Machine-learning estimates, not calculations

tetragonal CuInSe2(110) covered by cubic ZrRh3(110) by estimated r2SCAN+rVV10 (remark: this method failed a lab check: work of separation) => work per unit area to separate the interface into two free surfaces 2.57 J/m2
rhombohedral Sb2Te3(0001) covered by monoclinic SrNb2O6(011) by estimated r2SCAN+rVV10 => work per unit area to separate the interface into two free surfaces 0.3 J/m2
tetragonal K2PtCl4(001) covered by trigonal SiO2(01-11) by estimated r2SCAN+rVV10 => work per unit area to separate the interface into two free surfaces 0.28 J/m2
P4/mmm CuAu(110) on P21/m V2O5(001) by estimated r2SCAN+rVV10 (remark: this method failed a lab check: work of separation) => work per unit area to separate the interface into two free surfaces 0.89 J/m2
P63/mmc Nb2AlC(0001) on Fd-3m HfMo2(100) by estimated r2SCAN+rVV10 => work per unit area to separate the interface into two free surfaces 4.66 J/m2
P63/mmc Ti2AlC(0001) on Pnma YCuS2(001) by estimated r2SCAN+rVV10 (remark: this method failed a lab check: work of separation) => work per unit area to separate the interface into two free surfaces 2.43 J/m2
rhombohedral NaRhO2(0001) covered by tetragonal AgAlS2(103) by estimated r2SCAN+rVV10 => work per unit area to separate the interface into two free surfaces 0.71 J/m2
cubic Y2O3(110) covered by cubic YB12(110) by estimated r2SCAN+rVV10 (remark: this method failed a lab check: work of separation) => work per unit area to separate the interface into two free surfaces 2.3 J/m2